Output of a DFT surrogate for materials that may not exist:

Calculations on a Ta(111) contact to monolayer BiOBr with ML-r2SCAN+rVV10 with HSE06 band edges (remark: this method failed a lab check) yield a Schottky barrier Φ_n of -0.71 eV.
Calculations on a RhTe₂ contact to monolayer phosphorene with ML-r2SCAN+rVV10 with HSE06 band edges (remark: this method failed a lab check) yield a Schottky barrier Φ_n of 1.08 eV.
With ML-r2SCAN+rVV10 with HSE06 band edges, we obtain for a Mo(110) contact to monolayer α-In₂Se₃ (tetrahedral In down) (remark: this method failed a lab check) a Schottky barrier Φ_n of 0.50 eV.
With ML-r2SCAN+rVV10 with HSE06 band edges, we obtain for a Pb(110) contact to monolayer WSi₂N₄ (remark: this method failed a lab check) a Schottky barrier Φ_n of 0.63 eV.
Calculations on a Ru(101̄1) contact to monolayer WSi₂N₄ with ML-r2SCAN+rVV10 with HSE06 band edges (remark: this method failed a lab check) yield a Schottky barrier Φ_n of 0.61 eV.
With ML-r2SCAN+rVV10 with HSE06 band edges, we obtain for a Ta₂Se contact to monolayer InSe (remark: this method failed a lab check) a Schottky barrier Φ_n of 0.06 eV.
Calculations on a graphite contact to monolayer SnS₂ with ML-r2SCAN+rVV10 with HSE06 band edges (remark: this method failed a lab check) yield a Schottky barrier Φ_n of 0.25 eV.
With ML-r2SCAN+rVV10 with HSE06 band edges, we obtain for monolayer ZrNCl on Cd(0001) (remark: this method failed a lab check) a Schottky barrier Φ_n of 0.12 eV.
Calculations on an IrTe₂ contact to monolayer BiOBr with ML-r2SCAN+rVV10 with HSE06 band edges (remark: this method failed a lab check) yield a Schottky barrier Φ_n of 0.17 eV.
Calculations on a ZrSiS contact to monolayer SnS₂ with ML-r2SCAN+rVV10 with HSE06 band edges (remark: this method failed a lab check) yield a Schottky barrier Φ_n of 0.26 eV.
With ML-r2SCAN+rVV10 with HSE06 band edges, we obtain for a Ti₂CCl₂ contact to monolayer GeSe (remark: this method failed a lab check) a Schottky barrier Φ_n of 1.42 eV.
With ML-r2SCAN+rVV10 with HSE06 band edges, we obtain for a TiS₂ contact to monolayer GaSe (remark: this method failed a lab check) a Schottky barrier Φ_n of 2.39 eV.
With ML-r2SCAN+rVV10 with HSE06 band edges, we obtain for monolayer MoSi2N4 on Sn(100) (remark: this method failed a lab check) a Schottky barrier Φ_n of 0.44 eV.
With ML-r2SCAN+rVV10 with HSE06 band edges, we obtain for monolayer Sb2Te3 on Ni(100) (remark: this method failed a lab check) a Schottky barrier Φ_n of -0.18 eV.
With ML-r2SCAN+rVV10 with HSE06 band edges, we obtain for monolayer SnO on Ti3C2Cl2 (remark: this method failed a lab check) a Schottky barrier Φ_n of 2.50 eV.
With ML-r2SCAN+rVV10 with HSE06 band edges, we obtain for monolayer α-In2Se3 (octahedral In down) on Re(10-10) (remark: this method failed a lab check) a Schottky barrier Φ_n of 0.06 eV.